crystal	symmetry	system	functional	remark	result
tetragonal CuSe<sub>2</sub>V	I-42d	-	ML-r2SCAN	-	bulk modulus 67 GPa
monoclinic Na<sub>4</sub>PbSi<sub>2</sub>Te<sub>6</sub>	C2	-	ML-r2SCAN+rVV10	-	hole mass 1.1 m_e
orthorhombic CoCrFeO<sub>4</sub>	Imma	at 300 kelvin	ML-r2SCAN+U	-	isotopically pure lattice thermal conductivity 29 W/(m K)
orthorhombic S<sub>2</sub>Si	Pbca	sulfur-site fluorine	ML-r2SCAN with HSE06 band edges	further charges may be stable	transition level above valence band (0/-1) 2.6 eV
AgCd2InS4	I-42m	Sn on In's site, in the growth that favours it most	ML-r2SCAN+rVV10 with HSE06 band edges	further charges may be stable	formation energy with Fermi level in mid gap 0.1 eV
CdCaTe2	P-1	interstitial Cd, in the growth that favours it most	ML-r2SCAN with HSE06 band edges	further charges may be stable	formation energy with Fermi level in mid gap 1.3 eV
triclinic BiBr<sub>6</sub>CsMg	P-1	-	ML-r2SCAN+rVV10	-	hole mass 6 m_e
Sr2Mg2GeTe2	Fdd2	-	ML-r2SCAN+rVV10	-	bulk modulus 38 GPa
As<sub>17</sub>In<sub>83</sub> glass	-	-	ML-r2SCAN	a learned potential made the glass	static dielectric constant 26
tantalum diboride/cadmium telluride (001) stack	-	-	ML-r2SCAN	-	interface energy 1.3 J/m²
K8PtO6	P21/m	at 300 K	ML-r2SCAN	-	isotopically pure lattice thermal conductivity 1.1 W/(m K)
(010)-oriented orthorhombic InO<sub>3</sub>Tb surface	Pna2<sub>1</sub>	from the bulk band edges	ML-r2SCAN	4f levels left out	ionization energy 6.9 eV
triclinic As<sub>8</sub>Co<sub>7</sub>La<sub>24</sub>Ni	P-1	-	ML-r2SCAN+rVV10	-	predicted band gap 0.0 eV
amorphous In<sub>13</sub>Ag<sub>16</sub>S<sub>71</sub>	-	-	ML-r2SCAN with HSE06's shift	a learned potential made the glass; this method failed a lab check	predicted Tauc gap 1.3 eV
monoclinic Ag<sub>2</sub>CdSSe<sub>3</sub>Sn	Cm	-	ML-G0W0 with spin-orbit coupling	-	predicted band gap 0.8 eV
tetragonal AuGa<sub>3</sub>Mg<sub>4</sub>	P4/mmm	-	ML-r2SCAN	-	energy of formation -0.2 eV/atom
hexagonal BFGaNaO<sub>3</sub>	P-6	-	ML-HSE06	-	predicted band gap 6.0 eV
cubic ordered Mg<sub>0.25</sub>Cd<sub>0.75</sub>Te	P-43m	magnesium-site aluminum	ML-r2SCAN+rVV10 with HSE06 band edges	further charges may be stable	transition level above valence band (+1/0) 2.0 eV
monoclinic AuLiO<sub>14</sub>Se<sub>4</sub>	P2<sub>1</sub>/c	-	ML-r2SCAN	-	bulk modulus 20 GPa
(11-20)-oriented rhombohedral O<sub>6</sub>PtSr<sub>4</sub> surface	R-3c	-	ML-r2SCAN	-	ionization energy 3.2 eV
monoclinic LaRuSr	P2<sub>1</sub>/c	-	ML-r2SCAN	-	predicted band gap 0.0 eV
K2Sn2Se3	I213	-	ML-r2SCAN+rVV10	-	bulk modulus 16 GPa
GaAsP (56.25% P)/GaAsP (6.25% P) heterojunction grown on GaAs(110)	-	-	ML-HSE06+SOC	this method failed a lab check	electron barrier from the first layer into the second -0.2 eV
(001)-oriented monoclinic In<sub>3</sub>ORe surface	C2/m	-	ML-r2SCAN	-	work function 4.0 eV